Estimates for ideal, clean interfaces

We ran estimated r2SCAN+rVV10 on tetragonal Ti₂N(111) on top of orthorhombic PtGe(011) and found that its work of separation is 3.22 J/m².
When tetragonal PdS(001) on top of matlockite-type PbBrF(001) is calculated with estimated r2SCAN+rVV10, the work of separation is 0.33 J/m².
When CdSb-type ZnAs(010) on top of rhombohedral SrCN₂(011̄2) is calculated with estimated r2SCAN+rVV10, the work of separation is 0.63 J/m².
When monoclinic Y₂SiO₅(111̄) on top of cubic Rb₂O(111) is calculated with estimated r2SCAN+rVV10, the work of separation is 1.33 J/m².
We ran estimated r2SCAN+rVV10 on Fm-3m Ir2P(110) on Fd-3m MgCu2(110) and found that its work of separation is 3.75 J/m².
We ran estimated r2SCAN+rVV10 on cubic AuZn(100) on top of cubic PbS(111) (remark: this method failed a lab check: work of separation) and found that its work of separation is 0.85 J/m².
When delafossite PtCoO₂(011̄2) on top of tetragonal MnIr(101) is calculated with estimated r2SCAN+rVV10, the work of separation is 2.89 J/m².
When Pm-3n V3Sn(100) on P42/mnm IrO2(110) is calculated with estimated r2SCAN+rVV10, the work of separation is 4.39 J/m².
We ran estimated r2SCAN+rVV10 on cubic TaC(100) on top of monoclinic Sr₂Ru₃O₁₀(101̄) and found that its work of separation is 2.79 J/m².
When cubic Ir₃Ge₇(110) on top of cubic TmAu(110) is calculated with estimated r2SCAN+rVV10, the work of separation is 2.72 J/m².
We ran estimated r2SCAN+rVV10 on Cr(110) on LaScO3(001) (orthorhombic perovskite structure) (remark: this method failed a lab check: a work of adhesion's change between two substrates) and found that its work of separation is 2.1 J/m².
When monoclinic Al₂Ge₂O₇(100) on top of trigonal CaCd₂Sb₂(0001) is calculated with estimated r2SCAN+rVV10, the work of separation is 0.58 J/m².
We ran estimated r2SCAN+rVV10 on rhombohedral BaSnF₆(112̄0) on top of rhombohedral SrNiF₆(101̄0) and found that its work of separation is 0.24 J/m².
When fcc Al(110) on top of tetragonal MgSiAs₂(101) is calculated with estimated r2SCAN+rVV10 (remark: this method failed a lab check: work of separation), the work of separation is 1.12 J/m².
We ran estimated r2SCAN+rVV10 on Pnma Sr2Ge(010) on P63/mmc BaAgSb(0001) and found that its work of separation is 0.77 J/m².
We ran estimated r2SCAN+rVV10 on Fd-3m YIr2(111) on Pnma PtSi(100) and found that its work of separation is 3.72 J/m².
When Pca21 HfO2(100) on I4/mmm SrO2(001) is calculated with estimated r2SCAN+rVV10, the work of separation is 1.22 J/m².
When orthorhombic FeAl₃Si₂(110) on top of tetragonal VNi₃(101) is calculated with estimated r2SCAN+rVV10, the work of separation is 4.44 J/m².
When η′-Cu₆Sn₅(100) on top of monoclinic HfTe₃(001) is calculated with estimated r2SCAN+rVV10, the work of separation is 0.74 J/m².
We ran estimated r2SCAN+rVV10 on B2 HoRh(110) on top of cubic ZrC(100) and found that its work of separation is 2.52 J/m².
We ran estimated r2SCAN+rVV10 on trigonal TiTe₂(0001) on top of cubic Co₂MnSi(111) and found that its work of separation is 2.38 J/m².
When hexagonal Nb₂AlC(101̄0) on top of orthorhombic Pt₂Ge₃(100) is calculated with estimated r2SCAN+rVV10, the work of separation is 2.51 J/m².
When orthorhombic FeB(210) on top of rock-salt MgO(100) is calculated with estimated r2SCAN+rVV10 (remark: this method failed a lab check: work of separation), the work of separation is 1.07 J/m².
When rock-salt TbN(100) on top of cubic SrTe(100) is calculated with estimated r2SCAN+rVV10, the work of separation is 0.54 J/m².